Estimates for ideal, clean interfaces

film of titanium(III) oxide (11$\bar{2}$0) on RbAgO(110) by ML-estimated r²SCAN+rVV10 (remark: this method failed a lab check: work of separation) → work of separation 0.44 J/m2
film of tantalum hemicarbide (0001) on ThCu$_2$P$_2$(0001) by ML-estimated r²SCAN+rVV10 (remark: this method failed a lab check: work of separation) → work of separation 3.19 J/m2
C2/m Ni3Sn4(001) on Fm-3m VH2(110) by ML-estimated r²SCAN+rVV10 → work of separation 2.23 J/m2
film of potassium bromide (100) on chromium nitride (100) by ML-estimated r²SCAN+rVV10 → work of separation 0.45 J/m2
film of dinickel silicide (001) on silica(100) [I$\bar{4}$2d] by ML-estimated r²SCAN+rVV10 (remark: this method failed a lab check: work of separation) → work of separation 2.37 J/m2
film of zirconium ditelluride (0001) on tantalum digermanide (10$\bar{1}$1) by ML-estimated r²SCAN+rVV10 → work of separation 0.64 J/m2
CuAu(101) coating on cobalt disilicide (111) by ML-estimated r²SCAN+rVV10 (remark: this method has passed no lab check, and failed one on pairs that react) → work of separation 2.84 J/m2
film of tin(100) on dysprosium chloride (010) by ML-estimated r²SCAN+rVV10 (remark: this method failed a lab check: work of separation) → work of separation 0.32 J/m2
Pnnm CrB4(101) on P-4m2 InGaP2(100) [zincblende (110)] by ML-estimated r²SCAN+rVV10 (remark: this method failed a lab check: work of separation) → work of separation 1.64 J/m2
film of Ti$_2$GaN(0001) on YPt$_2$(111) by ML-estimated r²SCAN+rVV10 → work of separation 4.83 J/m2
Pm-3m RuAl(110) on R-3m TlBiS2(10-14) by ML-estimated r²SCAN+rVV10 (remark: this method failed a lab check: work of separation) → work of separation 1.91 J/m2
aluminum(001) coating on tungsten trioxide (010) by ML-estimated r²SCAN+rVV10 (remark: this method failed a lab check: a work of adhesion's change between two substrates) → work of separation 1.6 J/m2